Surrogate-model predictions

Formula  Method  Remark  Result
Cmcm ZrGe2 (010)/F-43m ZnS (100) interface  ML-predicted r2SCAN+rVV10  this method failed a lab check: work of separation  work of interfacial separation 1.8 J/m^2
La (111)/orthorhombic perovskite-structured CaZrO3 (001)  ML-predicted r2SCAN+rVV10  this method failed a lab check: a work of adhesion's change between two substrates  work of separation (WoS) 1.4 J/m^2